Formula, Theory, Remark, Electron barrier height [eV]
TaMoN contact to AlN(0001), ML-r²SCAN with HSE06 band edges, this method failed a lab check, 2.8